These notes report only estimates from a machine-learned model of what the named methods would give, not calculations or measurements. Some random noise has been added.

System: a defect pair in HfZrO4 with the O monovacancy next to W substituting for Hf (remark: all defects neutral); functional: ML-estimated HSE06; pairwise binding energy: 2.4 eV.
If ML-estimated HSE06 is used for HfZrO4 with C at a site normally held by O sitting right next to the Fe_i defect, the resulting binding energy (neutral pair relative to its separate neutral parts, positive if bound) is about 4.47 eV.
For a system consisting of a defect pair in θ-Al2O3 with an extra vanadium atom between lattice sites next to the H_O substitutional defect, the ML-estimated HSE06 binding energy (energy released when two neutral defects form a neutral pair) is 2.2 eV.
Within the ML-estimated HSE06 approximation, the binding energy (neutral pair relative to its separate neutral parts, positive if bound) for the F vacancy and Si occupying one F site on neighbouring sites in CaF2 takes the value 1.9 eV.
The value we adopt for the ML-estimated HSE06 pairwise binding energy of a single O vacancy paired with one Ta atom in place of a host La atom at nearest-neighbour distance in La2O3 (P-3m1) (remark: all defects neutral) is -0.02 eV.
The entry for the F_O substitutional defect and an empty La lattice site in adjacent positions in the hexagonal La2O3 lattice records the ML-estimated HSE06 defect binding energy (pair and separate parts all uncharged, positive means bound) as 3.9 eV.
With exchange and correlation described by ML-estimated HSE06, the pair stabilization energy (energy saved by combining two neutral defects into a neutral complex) for H at an interstitial site as a nearest neighbour of As at a site normally held by Be in wurtzite BeO is 1.5 eV.
With the ML-estimated HSE06 functional, the pair binding energy (energy of the isolated neutral defects minus that of the neutral pair) for a pair of adjacent defects in Al2O3 (R-3c) comprising the Au-on-Al substitution and C on the O sublattice works out to about 2.17 eV.
